Machine-learning estimates, not calculations

Compound; Functional; Remark; Work of separation [J/m²]
hexagonal NiAs(10-10)/rhombohedral B6P(10-11) junction; ML-r²SCAN+rVV10; this method failed a lab check: work of separation; 2.61
P4/mmm NbRu(101) on P6/mmm LaCu2(10-11); ML-r²SCAN+rVV10; -; 2.82